Learned estimates of DFT results (not first-principles results):

Crystal & Symmetry & Theory & Remark & r2SCAN gap with SOC [eV] \\
\hline
cubic Tb2Y3Br10Cl5 & #215 & ML-r2SCAN + spin-orbit coupling & 4f levels left out & 4.07 \\
tetragonal CaBePF & #129 & ML-r2SCAN + spin-orbit coupling & - & 1.59 \\
monoclinic Ca2Br3Cl & #12 & ML-r2SCAN + spin-orbit coupling & - & 5.09 \\
tetragonal Li2ZnGeSe4 & #82 & ML-r2SCAN + spin-orbit coupling & - & 2.18 \\
Ti2Pd2AlBi & I-42d & ML-r2SCAN + spin-orbit coupling & - & 0.49 \\
rhombohedral KLi2BiCl6 & #148 & ML-r2SCAN + spin-orbit coupling & - & 3.40 \\
triclinic C13H9IN2Fe6 & #2 & ML-r2SCAN + spin-orbit coupling & - & 0.88 \\
hexagonal Cs2NaGaF6 & - & ML-r2SCAN + spin-orbit coupling & - & 7.38 \\
monoclinic B18H8O2S2 & #14 & ML-r2SCAN + spin-orbit coupling & - & 3.35 \\
rhombohedral Si19Te8 & #161 & ML-r2SCAN + spin-orbit coupling & - & 0.95 \\
monoclinic C10H6CaN10O6 & #15 & ML-r2SCAN + spin-orbit coupling & - & 2.35 \\
monoclinic CaP4 & #14 & ML-r2SCAN + spin-orbit coupling & - & 0.67 \\
monoclinic LuWN3 & #15 & ML-r2SCAN + spin-orbit coupling & - & 2.49 \\
orthorhombic AgNaZrSe3 & #63 & ML-r2SCAN + spin-orbit coupling & - & 0.69 \\
monoclinic Pb4Nd3BiO14 & #4 & ML-r2SCAN + spin-orbit coupling & 4f levels left out & 1.41 \\
triclinic Sr13H14OS & #2 & ML-r2SCAN + spin-orbit coupling & - & 0.67 \\